Estimates from a network trained on simulations for possibly hypothetical materials (not simulated directly).

HfZr₅ [P6/mmm], neutral vacancy on the Hf sublattice (VHf), at the Hf-rich extreme by ML-r2SCAN => formation energy 2.93 eV
NaOTl [C2/m], neutral vacancy on the O sublattice (VO), at the O-rich extreme by ML-r2SCAN+rVV10 => formation energy 3.67 eV
BeCuN [P4/nmm], neutral vacancy on the N sublattice (VN), at the N-rich extreme by ML-r2SCAN => formation energy 2.71 eV
N₄NaTaW [Pm], neutral vacancy on the N sublattice (VN), at the N-rich extreme by ML-r2SCAN => formation energy 1.81 eV
Ti2AsN [Cmcm], neutral N vacancy, N-rich by ML-r2SCAN => formation energy 3.77 eV
GeMgY₂ [Fm3̄m], neutral vacancy on the Y sublattice (VY), at the Y-rich extreme by ML-r2SCAN => formation energy 0.36 eV
Ce2PbN [P63/mmc], neutral N vacancy, N-rich by ML-r2SCAN => formation energy 4.13 eV
Sr3In3Al [C2/m], neutral In vacancy, In-rich by ML-r2SCAN => formation energy 1.39 eV
Ca₂Cu₅S₄ [Fmmm], neutral vacancy on the Cu sublattice (VCu), at the Cu-rich extreme by ML-r2SCAN => formation energy -0.39 eV
Hf₂Se₃ [P2₁/m], neutral vacancy on the Hf sublattice (VHf), at the Hf-rich extreme by ML-r2SCAN => formation energy 1.19 eV
MgRh3 [I4/mmm], neutral Rh vacancy, Rh-rich by ML-r2SCAN => formation energy 1.44 eV
Rb3Al2Bi3 [Cmcm], neutral Al vacancy, Al-rich by ML-r2SCAN+rVV10 => formation energy 1.40 eV